* KBaPrWO6 [F-43m], Mo on K's site: ML-r2SCAN with HSE06 band edges (remark: further charges may be stable; 4f levels left out) transition level ε(0/+1) measured from the VBM 3.53 eV
* YBO2Se [Cmc21, orthorhombic], substitutional fluorine on the oxygen site: ML-r2SCAN with HSE06 band edges (remark: further charges may be stable) transition level ε(0/+1) measured from the VBM 2.76 eV
* KCuHgGeS4 [I-4], Sr on K's site: ML-HSE06 (remark: further charges may be stable) transition level ε(0/+1) measured from the VBM 1.64 eV
* Li2Ag2SnPbS6 [Imm2, orthorhombic], substitutional fluorine on the sulfur site: ML-r2SCAN+rVV10 with HSE06 band edges (remark: further charges may be stable) transition level ε(0/+1) measured from the VBM 0.68 eV
* YGa7N8 [Cm, monoclinic], missing nitrogen atom: ML-HSE06 (remark: further charges may be stable) transition level ε(0/+1) measured from the VBM 2.75 eV
* Ca2BN2F [Pnma], N on B's site: ML-r2SCAN with HSE06 band edges (remark: further charges may be stable) transition level ε(0/+1) measured from the VBM 1.54 eV
* PtO2N2 [R-3m, rhombohedral], hydrogen interstitial: ML-r2SCAN+rVV10 with HSE06 band edges (remark: further charges may be stable) transition level ε(0/+1) measured from the VBM 2.15 eV
* Ga7AlSb8 [F-43m], interstitial Ga: ML-HSE06 (remark: further charges may be stable) transition level ε(0/+1) measured from the VBM 0.95 eV
* AgBiPtS3 [P212121, orthorhombic], missing sulfur atom: ML-r2SCAN with HSE06 band edges (remark: further charges may be stable) transition level ε(0/+1) measured from the VBM 0.43 eV
* LaSbSe [P213, cubic], missing antimony atom: ML-HSE06 (remark: further charges may be stable) transition level ε(0/+1) measured from the VBM 0.33 eV
* NiO2 [P-3m1, trigonal], hydrogen interstitial: ML-r2SCAN+rVV10 with HSE06 band edges (remark: further charges may be stable) transition level ε(0/+1) measured from the VBM 1.72 eV
* Sr2TeSeO7 [R3], F on O's site: ML-HSE06 (remark: further charges may be stable) transition level ε(0/+1) measured from the VBM 2.43 eV
* La2W3O12 [Pbam], W on La's site: ML-r2SCAN with HSE06 band edges (remark: further charges may be stable) transition level ε(0/+1) measured from the VBM 3.71 eV
* Ga4AsP3 [P-43m, cubic], hydrogen interstitial: ML-HSE06 (remark: further charges may be stable) transition level ε(0/+1) measured from the VBM 1.22 eV
* Mg2GeO4 [P21/c], N on O's site: ML-r2SCAN with HSE06 band edges (remark: further charges may be stable) transition level ε(0/+1) measured from the VBM 1.51 eV
* LaTa3O9 [Pnma, orthorhombic], substitutional tungsten on the tantalum site: ML-r2SCAN with HSE06 band edges (remark: further charges may be stable) transition level ε(0/+1) measured from the VBM 3.15 eV
* Rb2Te3 [Pnma], F on Te's site: ML-HSE06 (remark: further charges may be stable) transition level ε(0/+1) measured from the VBM 0.47 eV
* Na4GeO4 [P-1], Co on Na's site: ML-HSE06 (remark: further charges may be stable) transition level ε(0/+1) measured from the VBM 3.62 eV
* KZn4AsP2 [Pm], P on As's site: ML-r2SCAN+rVV10 with HSE06 band edges (remark: further charges may be stable) transition level ε(0/+1) measured from the VBM 0.01 eV
* Y2TiSnO6 [P21/m], interstitial Ti: ML-r2SCAN with HSE06 band edges (remark: further charges may be stable) transition level ε(0/+1) measured from the VBM 2.13 eV
* Ba4MgZr2N6 [Fddd], C on N's site: ML-DD-RSH-CAM (remark: further charges may be stable) transition level ε(0/+1) measured from the VBM 0.67 eV
* Sr3Al2As4 [C2/c, monoclinic], substitutional sulfur on the arsenic site: ML-r2SCAN+rVV10 with HSE06 band edges (remark: further charges may be stable) transition level ε(0/+1) measured from the VBM 1.65 eV
* BaHfN2 [P4/nmm, tetragonal], substitutional niobium on the hafnium site: ML-r2SCAN with HSE06 band edges (remark: further charges may be stable) transition level ε(0/+1) measured from the VBM 2.16 eV
* Cs4Be3Ga14As12Se8 [C2/c, monoclinic], missing arsenic atom: ML-HSE06 (remark: further charges may be stable) transition level ε(0/+1) measured from the VBM 0.77 eV
* ZnGeTeO6 [P42nm, tetragonal], substitutional iodine on the tellurium site: ML-r2SCAN with HSE06 band edges (remark: further charges may be stable) transition level ε(0/+1) measured from the VBM 1.52 eV
* Rb3ErF6 [Fm-3m, cubic], substitutional scandium on the erbium site: ML-HSE06 (remark: further charges may be stable; 4f levels left out) transition level ε(0/+1) measured from the VBM 1.61 eV
* MgGa4P4S [R3m, rhombohedral], antisite sulfur on the phosphorus sublattice: ML-HSE06 (remark: further charges may be stable) transition level ε(0/+1) measured from the VBM 2.50 eV
* Bi2Te2Se [R-3m], Se on Bi's site: ML-HSE06 (remark: further charges may be stable) transition level ε(0/+1) measured from the VBM 0.33 eV
* NbSbO4 [Pna21], W on Nb's site: ML-DD-RSH-CAM (remark: further charges may be stable) transition level ε(0/+1) measured from the VBM 3.07 eV
* Li4CdP2 [R-3m, rhombohedral], antisite cadmium on the lithium sublattice: ML-DD-RSH-CAM (remark: further charges may be stable) transition level ε(0/+1) measured from the VBM 1.79 eV
* LaMg2NbN4 [Pmn21, orthorhombic], substitutional copper on the magnesium site: ML-DD-RSH-CAM (remark: further charges may be stable) transition level ε(0/+1) measured from the VBM 0.91 eV
* InPO4 [Cmcm], interstitial H: ML-r2SCAN with HSE06 band edges (remark: further charges may be stable) transition level ε(0/+1) measured from the VBM 4.00 eV